Surrogate-model predictions for real and hypothetical materials:

tetragonal La5Al4Ge (P4/mmm) / ML-DFT-r2SCAN / volume-specific absorption cross-section σ_abs/V of a small sphere in H₂O (700–1350 nm) 3.56 μm²/μm³
monoclinic Cu3IP7 (P2_1/m) / ML-DFT-r2SCAN / predicted Eg (direct) 0.92 eV
trigonal CsTh2P3 (P-3m1) / ML-r2SCAN+rVV10 / bandgap pressure coefficient αP -41 meV/GPa
monoclinic Cu4Zn5Ga (C2/m) / ML-DFT-r2SCAN / width of the hyperbolic region 0.000 eV
GaTaO4 (P2/c), neutral O vacancy, O-rich / ML-DFT-r2SCAN / Δμ_tot 0.00 μB
orthorhombic Cu3ScO6 (Fmm2) / ML-DFT-r2SCAN / magnetization 0.004 T
cubic Be3ZnCd6Hg2S12 (P-43m) / ML-DFT-r2SCAN / magnitude of the piezoelectric charge constant under hydrostatic pressure 0.00 pC/N
tetragonal Al2Hf5O13 (I-4) / ML-DFT-r2SCAN / maximum longitudinal piezoelectric coefficient e33* 0.77 C/m²
monoclinic PdSe4 (C2/m) / ML-rev-vdW-DF2 / mass density 6.21 g/cm³
orthorhombic SrZn(AsO4)(OH) (P2_12_12_1) / ML-DFT-r2SCAN / maximum longitudinal piezoelectric coefficient e33* 0.06 C/m²
orthorhombic Ba2Sr2Zn2Pd5Rh8 (Ibam) / ML-DFT-r2SCAN / ε2^inter(3 eV) 11.2
orthorhombic CaSc2S3 (Immm) / ML-r2SCAN+rVV10 / LSPR quality factor −ε′/ε″ (λ = 633 nm) 1.27
trigonal Nd3VSe2 (P-3m1) / ML-DFT-r2SCAN / minimum plasma frequency 1.59 eV
C10H16N6O4S (P-1) / ML-r2SCAN+rVV10 / predicted Eg (direct) 3.48 eV
tetragonal NbCuGe2 (P4/nmm) / ML-DFT-r2SCAN / ratio of bulk to shear moduli (K/G) 1.74
orthorhombic Cu2ZnSnTe2P2 (Fmm2) / ML-r2SCAN+rVV10 / specific heat at constant volume at 298 K 0.297 J/g·K
hexagonal WSeO (P-6m2) / ML-r2SCAN+rVV10 and r2SCAN / electron-polaron binding energy Eb 4 meV
La3Sn2B2N3 (I4/mmm) / ML-DFT-r2SCAN / ε2^inter(1.5 eV) 8.5
monoclinic TiRh4 (C2/m) / ML-DFT-r2SCAN / largest principal value of ωp 4.42 eV
orthorhombic Rb4CaMg2Bi4Ru (Fmm2) / ML-r2SCAN shifted to the HSE06 gap + spin-orbit coupling / Δn(589 nm) 0.48
trigonal Cu2Sn(NH3)2(CN)6 (P-3m1) / ML-r2SCAN+rVV10 / c-axis electron effective mass 2.69 m₀
orthorhombic strontium metaantimonate (Pnma), neutral vacancy on the Sr sublattice, Sr-rich / ML-DFT-r2SCAN / formation energy without structural relaxation 12.9 eV
Si2Ru3Mo2 (R-3m) / ML-DFT-r2SCAN / 12 component of the elastic stiffness tensor in Voigt notation 197 GPa
cubic LaH2(111)/orthorhombic Cu2GeTe3(010) interface, lattice match 2 / ML-r2SCAN+rVV10 / Φ(LaH2) − Φ(Cu2GeTe3) -2.12 eV